compound	space group	functional	imaginary dielectric function ε2 (interband only) at 0.5 eV
ThCo2PN	Cmcm	ML-r²SCAN	40.1
Y10As4C3	I4/mmm, no. 139	ML-r²SCAN	31.9
Sr4PtO	P4mm, no. 99	ML-r²SCAN	29.6
La4Zn3Si8Sn2Ir3	P31m, no. 157	ML-r²SCAN	45.3